ML estimates for possibly hypothetical materials (not first-principles results)

N2S3O2 (C2/c), hydrogen in an interstitial position (H_i) | an ML model of the study of a defect (r2SCAN+rVV10, against HSE06's band edges) (remark: further charges may be stable) | ΔH_f of the defect at E_F = E_VBM + E_g/2 in its most favorable growth limit: 1.0 eV
YZnAsS (R-3m), arsenic antisite on the sulfur site (AsS), in the growth that favours it most | ML-r2SCAN with HSE06 band edges (remark: further charges may be stable) | midgap formation energy: 0.2 eV
SiSbAs (Pbam), nitrogen in an interstitial position (N_i) | an ML model of the study of a defect (r2SCAN+rVV10, against HSE06's band edges) (remark: further charges may be stable) | ΔH_f of the defect at E_F = E_VBM + E_g/2 in its most favorable growth limit: 3.0 eV
Na2BaTe2 (P-3m1), Sb on Te's site | an ML model of the study of a defect (r2SCAN, against HSE06's band edges) (remark: further charges may be stable) | ΔH_f of the defect at E_F = E_VBM + E_g/2 in its most favorable growth limit: 0.8 eV
MgCdZn2Se4 (I-42m), cadmium-site europium (EuCd), in the growth that favours it most | ML-r2SCAN+rVV10 with HSE06 band edges (remark: further charges may be stable) | midgap formation energy: 1.2 eV
Bi4As2Se3 (P-3m1), bismuth-site tin (SnBi) | an ML model of the study of a defect (r2SCAN+rVV10, against HSE06's band edges) (remark: further charges may be stable) | ΔH_f of the defect at E_F = E_VBM + E_g/2 in its most favorable growth limit: 0.3 eV
InAlN2 (Pna21), interstitial H | an ML model of the study of a defect (r2SCAN, against HSE06's band edges) (remark: further charges may be stable) | ΔH_f of the defect at E_F = E_VBM + E_g/2 in its most favorable growth limit: 0.8 eV
ZnSbP (P41212), P vacancy, in the growth that favours it most | ML-r2SCAN with HSE06 band edges (remark: further charges may be stable) | midgap formation energy: 1.6 eV
CsBeVS3 (Pnma), aluminum in an interstitial position (Al_i) | an ML model of the study of a defect (r2SCAN+rVV10, against HSE06's band edges) (remark: further charges may be stable) | ΔH_f of the defect at E_F = E_VBM + E_g/2 in its most favorable growth limit: 2.5 eV
Hf3GeO8 (I-42m), chlorine in an interstitial position (Cl_i) | an ML model of the study of a defect (r2SCAN, against HSE06's band edges) (remark: further charges may be stable) | ΔH_f of the defect at E_F = E_VBM + E_g/2 in its most favorable growth limit: 6.2 eV
barium hexafluoroantimonate (P-1), silver in an interstitial position (Ag_i), in the growth that favours it most | ML-r2SCAN+rVV10 with HSE06 band edges (remark: further charges may be stable) | midgap formation energy: 0.4 eV
Ag2Hg2SiS5 (C2), sulfur vacancy defect (VS), in the growth that favours it most | ML-r2SCAN with HSE06 band edges (remark: further charges may be stable) | midgap formation energy: 0.8 eV
MgTaO3F (P-1), magnesium-site sodium (NaMg), in the growth that favours it most | ML-r2SCAN with HSE06 band edges (remark: further charges may be stable) | midgap formation energy: 0.6 eV
LaMgTiN3 (C2/c), O on N's site, in the growth that favours it most | ML-r2SCAN with HSE06 band edges (remark: further charges may be stable) | midgap formation energy: -0.4 eV
Pb3SnHf2O9 (P1), Pb vacancy, in the growth that favours it most | ML-r2SCAN with HSE06 band edges (remark: further charges may be stable) | midgap formation energy: 0.2 eV
BaS (P-31c), As on S's site, in the growth that favours it most | ML-r2SCAN+rVV10 with HSE06 band edges (remark: further charges may be stable) | midgap formation energy: 1.0 eV
Sr3Ga4O9 (P-1), arsenic in an interstitial position (As_i) | an ML model of the study of a defect (r2SCAN, against HSE06's band edges) (remark: further charges may be stable) | ΔH_f of the defect at E_F = E_VBM + E_g/2 in its most favorable growth limit: 2.4 eV
olivine-type Ca2GeS4, aluminum in an interstitial position (Al_i), in the growth that favours it most | ML-r2SCAN with HSE06 band edges (remark: further charges may be stable) | midgap formation energy: 2.6 eV
MgZn2Te3 (Cc), zinc-site silver (AgZn), in the growth that favours it most | ML-r2SCAN with HSE06 band edges (remark: further charges may be stable) | midgap formation energy: 0.0 eV
In3Sc5O12 (Ia-3d), Si on Sc's site, in the growth that favours it most | ML-r2SCAN with HSE06 band edges (remark: further charges may be stable) | midgap formation energy: -1.0 eV
Cu2CdSiSe2S2 (C2), cadmium vacancy defect (VCd), in the growth that favours it most | ML-r2SCAN with HSE06 band edges (remark: further charges may be stable) | midgap formation energy: 0.8 eV
magnesium fluoride (Pbcn), magnesium-site lithium (LiMg), in the growth that favours it most | ML-r2SCAN with HSE06 band edges (remark: further charges may be stable) | midgap formation energy: -1.1 eV
BeGeAsP (Cc), beryllium-site hafnium (HfBe) | an ML model of the study of a defect (r2SCAN, against HSE06's band edges) (remark: further charges may be stable) | ΔH_f of the defect at E_F = E_VBM + E_g/2 in its most favorable growth limit: 3.3 eV
MgHgBe2S4 (I-42m), beryllium-site lithium (LiBe), in the growth that favours it most | ML-r2SCAN with HSE06 band edges (remark: further charges may be stable) | midgap formation energy: 0.0 eV